Compound; Space group; Case; Functional; Remark; Result
amorphous Mo–Ni–Co–B alloy (44 at.% Mo, 14 at.% Ni, 14 at.% Co and 28 at.% B); -; -; ML-DFT-r2SCAN; a learned potential made the glass; energy of formation ΔEf -0.02 eV atom⁻¹
Mg₇Ti₂Al₂₄Zn₂; P4/nmm; -; ML-DFT-r2SCAN; -; estimated band gap Eg 0.00 eV
Mg₂MnWN₄; I4/mmm; -; ML-DFT-r2SCAN; -; electron-phonon resistivity at 300 K 54 μΩ cm
interface of AlSb with InₓAl₁₋ₓAs (x = 0.0625), strained to GaSb (110); -; -; ML-HSE06 + spin-orbit coupling; this method failed a lab check; electron barrier from AlSb into In₀.₀₆₂₅Al₀.₉₃₇₅As -0.61 eV
interface of ZnₓCd₁₋ₓTe (x = 0.25) with CdTe, strained to GaSb (001); -; -; ML-HSE06 + spin-orbit coupling; this method failed a lab check; hole barrier from Zn₀.₂₅Cd₀.₇₅Te into CdTe -0.04 eV
ZrRh₃ on H-terminated diamond (111); -; -; ML-DFT-r2SCAN; -; γ_int 0.88 J m-2
SrLu2O4; P-3; -; ML-DFT-HSE06; -; ε_inf 3.65
a-SiO₂/a-HfO₂ heterostructure with a ternary oxide interlayer of 75 cation% Ag and 25 cation% Ti; -; -; ML-DFT-r2SCAN; "a learned potential made the glass; this method failed a lab check; the HfO2 is largely crystalline"; ΔVT -0.859 V
Hf₀.₈In₀.₂O₁.₉ deposited on 1L MoSe₂; -; -; ML-r2SCAN with hybrid band edges, after melting in r2SCAN; this method failed a lab check; electron injection barrier 1.17 eV
Zn₈Ge₂Te₃S₇; P3m1; -; ML-r2SCAN and r2SCAN+rVV10; -; static dielectric constant ε0 16.0
MnPb₄; I4/m; -; ML-DFT-r2SCAN; -; ħω_p 4.75 eV
Mo₃Au₂N₂; P-3m1; -; ML-DFT-r2SCAN; -; incompressibility 242 GPa
PtGe₂₃N₃₂; R-3m; -; ML-r2SCANh; -; enthalpy of formation -0.05 eV atom⁻¹
Cd(Ge₅H₃O₂N₂)(N₃); P2₁/c; -; ML-r2SCAN+D4; -; static dielectric constant ε0 6.8
LiPF5; C2/m; -; ML-DFT-HSE06; -; estimated band gap Eg 7.62 eV
CaCoAs₂O₇; P2₁/c; -; ML-r2SCAN+U; -; hole effective mass mh* 22.4 m_0
Sn4Pb4FeY3V4O24; P-43m; -; ML-DFT-HSE06; -; estimated band gap Eg 2.21 eV
LiBa2GaS4; P21/m; Th on Ba's site; ML-r2SCAN with HSE06 band edges; further charges may be stable; donor level (+1/0) above Ev 2.70 eV
ZnBeCr₄S₈; C2/c; neutral Va_S center, S-rich conditions; ML-r2SCAN+rVV10; -; defect formation energy 3.31 eV
Eu4OCl6; P63mc; -; ML-DFT-HSE06; -; estimated band gap Eg 3.27 eV
Sb (0001)/1L WSe₂ contact; -; -; ML-r2SCAN+rVV10; -; unrelaxed work of adhesion 0.26 J m-2
MgBa₂Se₃; Cc; Baᵢ center; ML-DFT-HSE06; further charges may be stable; donor level (+1/0) above Ev 2.96 eV
Ca₂OSe; Pmmn; -; ML-DFT-r2SCAN; -; Tr(κL)/3 of the isotopically pure material at room temperature (BTE, r2SCAN functional) 5.9 W m⁻¹ K⁻¹
ScCrPd₆; P4/mmm; -; ML-DFT-r2SCAN; -; ħω_p 3.33 eV
rock-salt LiI (100) on hexagonal Li₃P (10-10), coincidence cell 3; -; -; ML-r2SCAN+rVV10; this method failed a lab check; work per unit area to separate the interface into two free surfaces 0.44 J m-2
Ti₂SeFe₄Pd(100) surface; C2/m; -; ML-DFT-PBEsol; -; work function φ 4.35 eV
Al0.75Ga0.25As0.25Sb0.75/Al0.25Ga0.75Sb on GaSb(001); -; -; ML-HSE06 + spin-orbit coupling; this method failed a lab check; hole barrier from Al₀.₇₅Ga₀.₂₅As₀.₂₅Sb₀.₇₅ into Al₀.₂₅Ga₀.₇₅Sb -0.30 eV
Ag2SO4; Fddd; N on O's site; ML-r2SCAN with HSE06 band edges; further charges may be stable; acceptor level (0/-1) above Ev 1.54 eV
Y₂Ag₅(010) surface; Ibam; -; ML-RPBE; -; RPBE Ead(OH) -1.76 eV
RbZr₂(SbO₄)₃; Pc; -; ML-DFT-r2SCAN; -; ε_inf 3.66
Ni (111)/Ti-terminated Ti₅Si₃ (0001) interface; -; -; ML-r2SCAN+rVV10; this method failed a lab check; reversible work per unit area to separate the interface into two free surfaces 4.17 J m-2
a-Sc₀.₅₅Ti₀.₃₂Ba₀.₁₃Ox; -; -; ML-r2SCAN with HSE06's shift; "a learned potential made the glass; this method failed a lab check"; estimated optical band gap Eg from the Tauc plot 4.55 eV